## AlYHfOxNy glass (Al:Y:Hf = 82:12:6, O:N = 68:32)
ML-r²SCAN with HSE06's shift results
remark: a learned potential made the glass; this method failed a lab check
predicted E_Tauc: 4.47 eV

## Hf3TaC2(3 1 0) slab (Cmcm, #63)
ML-DFT-r2SCAN results
WF: 3.88 eV

## monolayer HfSe2 on AuIn2(111)
ML-r²SCAN+rVV10 with HSE06 band edges results
remark: this method failed a lab check
n-SBH: 0.21 eV

## Hf0.64Zr0.24Ti0.12O2 glass
ML-r²SCAN+rVV10 results
remark: a learned potential made the glass
Young's modulus E: 145 GPa

## Ag2ZnSiO4 (010) on PbS (111)
ML-r²SCAN+rVV10 with HSE06 band edges results
valence-band edge of Ag2ZnSiO4 above that of PbS: -1.87 eV

## amorphous SiO2/HfO2 stack with an oxide layer whose cations are 50% beryllium and 50% lanthanum
ML-DFT-r2SCAN results
remark: a learned potential made the glass; this method failed a lab check; the HfO2 is largely crystalline
ΔVt: -0.354 V

## monolayer PtTe2 on HfTe2
ML-r²SCAN+rVV10 with HSE06 band edges results
remark: this method failed a lab check
n-SBH: 0.85 eV

## TiB2 (10-11)/YNiBi (110)
ML-r²SCAN+rVV10 with HSE06 band edges results
remark: this method failed a lab check
n-SBH: 0.14 eV